Machine-learning estimates for possibly hypothetical materials (not calculations):

[an ML model of a dielectric-dependent hybrid+SOC] β-Al0.25In0.25Ga1.5O3/β-Al1.5In0.5O3 on β-Ga2O3(010) (remark: this method failed a lab check): valence band offset ΔE_v (positive if lower in the second layer) = 0.24 eV
[ML-HSE06+SOC] GaAs/Ga0.375Al0.625As interface, pseudomorphic on InP(001) (remark: this method failed a lab check): valence band offset ΔE_v (positive if lower in the second layer) = 0.36 eV
[ML-HSE06+SOC] Zn0.1875Cd0.8125S/In0.875Ga0.125P on CdS(001) (remark: this method failed a lab check): valence band offset ΔE_v (positive if lower in the second layer) = -0.88 eV
[ML-HSE06] (110) cubic Ca3PI3 surface (I4132), from the bulk band edges: VBM depth below vacuum = 5.61 eV